Surrogate-model predictions

1. Gd₂BiO₂(001) deposited on ZrMo₂(100): ML-r2SCAN+rVV10 ideal work of separation 3.2 J m-2
2. SrHCl(001) deposited on NdB₃O₆(101̄): ML-r2SCAN+rVV10 ideal work of separation 0.3 J m-2
3. P42/mnm TaO2(110) on Ibam Ba2ZnAs2(010): ML-r2SCAN+rVV10 (remark: this method failed a lab check: work of separation) ideal work of separation 0.9 J m-2
4. Cmcm SrSn(010) on P63/mmc Cd(0001): ML-r2SCAN+rVV10 ideal work of separation 0.9 J m-2
5. HfRu(110) deposited on Dy(101̄1): ML-r2SCAN+rVV10 ideal work of separation 3.1 J m-2
6. Y₂BiO₂(101) deposited on CoGa(110): ML-r2SCAN+rVV10 ideal work of separation 1.4 J m-2
7. Y₄C₅(110) deposited on Xe(111): ML-r2SCAN+rVV10 (remark: this method failed a lab check: work of separation) ideal work of separation 0.2 J m-2
8. TaNi₂(001) deposited on Co₂FeAl(110): ML-r2SCAN+rVV10 ideal work of separation 4.3 J m-2
9. Fd-3m TiW(110) [bcc (110)] on Fm-3m Pb(111): ML-r2SCAN+rVV10 ideal work of separation 2.3 J m-2
10. LaSb₅O₁₂(101̄4) deposited on PbSb₂O₆(101̄1): ML-r2SCAN+rVV10 ideal work of separation 0.9 J m-2
11. LaSn₃(100) deposited on Rb₂PtCl₆(100): ML-r2SCAN+rVV10 (remark: this method failed a lab check: work of separation) ideal work of separation 0.5 J m-2
12. Sm(0001) deposited on BaMg₂Bi₂(101̄1): ML-r2SCAN+rVV10 (remark: this method failed a lab check: work of separation) ideal work of separation 1.2 J m-2
13. Ta(110) deposited on tetragonal BaTiO₃(210): ML-r2SCAN+rVV10 (remark: this method failed a lab check: work of separation) ideal work of separation 2.3 J m-2
14. P63/mcm Y5Si3(10-10) on Fm-3m YN(100): ML-r2SCAN+rVV10 (remark: this method failed a lab check: work of separation) ideal work of separation 1.6 J m-2
15. ScRh₃(110) deposited on LaTaO₄(001): ML-r2SCAN+rVV10 (remark: this method failed a lab check: work of separation) ideal work of separation 1.9 J m-2
16. InGaP₂(112) [zincblende (110)] deposited on CdTe(110): ML-r2SCAN+rVV10 ideal work of separation 0.5 J m-2
17. TaAs(101) deposited on PbS(100): ML-r2SCAN+rVV10 (remark: this method failed a lab check: work of separation) ideal work of separation 1.1 J m-2
18. Li(110) deposited on RuP₂(010): ML-r2SCAN+rVV10 (remark: this method failed a lab check: work of separation) ideal work of separation 2.1 J m-2
19. NiGe(001) deposited on TeO₂(110): ML-r2SCAN+rVV10 (remark: this method failed a lab check: work of separation) ideal work of separation 0.9 J m-2
20. HfW₂(111) deposited on NdHg(110): ML-r2SCAN+rVV10 ideal work of separation 3.3 J m-2
21. Fe₃Al₂Si₄(010) deposited on Rh₂O₃(001): ML-r2SCAN+rVV10 (remark: this method failed a lab check: work of separation) ideal work of separation 4.1 J m-2
22. Ti₅Se₄(100) deposited on t-HfO₂(101): ML-r2SCAN+rVV10 (remark: this method failed a lab check: work of separation) ideal work of separation 0.9 J m-2
23. Ag(100) deposited on Mo₂N(100): ML-r2SCAN+rVV10 ideal work of separation 2.6 J m-2
24. Ti(0001)/Nb₂C(011̄2): ML-r2SCAN+rVV10 (remark: this method has passed no lab check, and failed one on pairs that react) ideal work of separation 4.1 J m-2